Machine-learning estimates, not calculations

## body-centered cubic Ta(110) deposited on cubic HfRu(111)
ML-predicted r2SCAN+rVV10 results
interface separation energy: 4.77 J m-2